# Machine-learning estimates for materials that may not exist (not calculations)

| crystal | symmetry | theory | shear modulus [GPa] |
|---|---|---|---|
| InSnSe3 | R-3, No. 148 | ML-r2SCAN+rVV10 | 15.4 |
| HgAl2 | I4/mmm | ML-r²SCAN | 20.3 |
| LuHf2Fe2IO8 | P-1 | ML-r²SCAN | 35.9 |
| BaLaO2 | P63/mmc, No. 194 | ML-r²SCAN | 44.7 |
| Ca2SnSb5 | Cmmm, No. 65 | ML-r2SCAN+rVV10 | 14.5 |
| Y2CuIn3 | Cm | ML-GGA-PBEsol | 39.2 |
| LaNiIn3 | Pnma, No. 62 | ML-r²SCAN | 36.8 |
| Sc3Cu16Sb3P2 | P-31m | ML-r²SCAN | 42.5 |